{"compound": "two-layer VTe2Br2", "method": "ML-r2SCAN+rVV10", "remark": "this method failed a lab check", "work of separation [J/m²]": 0.240}
{"compound": "two-layer ZnAu2Se4", "method": "ML-r2SCAN+rVV10", "remark": "this method failed a lab check", "work of separation [J/m²]": 0.340}
{"compound": "two-layer LuOI", "method": "ML-r2SCAN+rVV10", "remark": "this method failed a lab check", "work of separation [J/m²]": 0.265}
{"compound": "two-layer MnAs2Te4", "method": "ML-r2SCAN+rVV10", "remark": "this method failed a lab check", "work of separation [J/m²]": 0.332}
{"compound": "two-layer ThSe2", "method": "ML-r2SCAN+rVV10", "remark": "this method failed a lab check", "work of separation [J/m²]": 0.309}
{"compound": "bilayer InBr3", "method": "ML-r2SCAN+rVV10", "remark": "this method failed a lab check", "work of separation [J/m²]": 0.176}
{"compound": "two-layer Ca2N", "method": "ML-r2SCAN+rVV10", "remark": "this method failed a lab check", "work of separation [J/m²]": 0.504}
{"compound": "two-layer LaCuGe2Te6", "method": "ML-r2SCAN+rVV10", "remark": "this method failed a lab check", "work of separation [J/m²]": 0.312}
{"compound": "BL MgCl2 (SG #164)", "method": "ML-r2SCAN+rVV10", "remark": "this method failed a lab check", "work of separation [J/m²]": 0.168}
{"compound": "two-layer SiTiCl6", "method": "ML-r2SCAN+rVV10", "remark": "this method failed a lab check", "work of separation [J/m²]": 0.175}
{"compound": "two-layer NbOsTe4", "method": "ML-r2SCAN+rVV10", "remark": "this method failed a lab check", "work of separation [J/m²]": 0.374}
{"compound": "two-layer ThTe2Br2", "method": "ML-r2SCAN+rVV10", "remark": "this method failed a lab check", "work of separation [J/m²]": 0.229}
{"compound": "two-layer MoAg2Se4", "method": "ML-r2SCAN+rVV10", "remark": "this method failed a lab check", "work of separation [J/m²]": 0.290}
{"compound": "two-layer SrBi2Te4", "method": "ML-r2SCAN+rVV10", "remark": "this method failed a lab check", "work of separation [J/m²]": 0.291}
{"compound": "two-layer Pt5As2Te4", "method": "ML-r2SCAN+rVV10", "remark": "this method failed a lab check", "work of separation [J/m²]": 0.566}
{"compound": "two-layer Pd2TlSe3", "method": "ML-r2SCAN+rVV10", "remark": "this method failed a lab check", "work of separation [J/m²]": 0.526}